compound; symmetry; theory; direct-transition absorption coefficient α(589 nm) [per μm]
monoclinic BiRuSe; P2_1/c, No. 14; ML-r2SCAN shifted to the HSE06 gap; 42.4
monoclinic TlHAs2O7; P2_1/c, No. 14; ML-r2SCAN shifted to the HSE06 gap; 0.0
rhombohedral CsKCa2Cl6; R3, No. 146; ML-r2SCAN shifted to the HSE06 gap + spin-orbit coupling; 0.0
MoBr2Cl; Pmmn; ML-r2SCAN+U+rVV10 shifted to the HSE06 gap; 0.0
rhombohedral Zn3In2(SeO3)6; R-3c, No. 167; ML-r2SCAN shifted to the HSE06 gap; 0.0
Na2LaCeF8; I-4; ML-r2SCAN+U shifted to the HSE06 gap; 0.0
hexagonal Cs3VF8; P6_3mc, No. 186; ML-r2SCAN+U shifted to the HSE06 gap; 0.1
rhombohedral Sr13Sc6F43; R3, No. 146; ML-r2SCAN shifted to the HSE06 gap; 0.0
triclinic KRuH2Cl8; P-1, No. 2; ML-r2SCAN+rVV10 shifted to the HSE06 gap; 12.7
triclinic GaGe3I5Br2Cl; P-1, No. 2; ML-r2SCAN+rVV10 shifted to the HSE06 gap; 0.0
US2H2; C2/m; ML-r2SCAN+rVV10 shifted to the HSE06 gap; 0.1
trigonal Ca2MgI6; P-31m, No. 162; ML-r2SCAN+rVV10 shifted to the HSE06 gap; 0.0
NaCa3SbO6; R-3c; ML-r2SCAN shifted to the HSE06 gap; 0.0
monoclinic Rb2MgZn2Se4; C2/m, No. 12; ML-r2SCAN shifted to the HSE06 gap; 0.0
rhombohedral Rb4EuI6; R-3c, No. 167; ML-r2SCAN+rVV10 shifted to the HSE06 gap; 0.0
monoclinic Na4Gd3DyPd2Se12; C2/m, No. 12; ML-r2SCAN shifted to the HSE06 gap; 19.1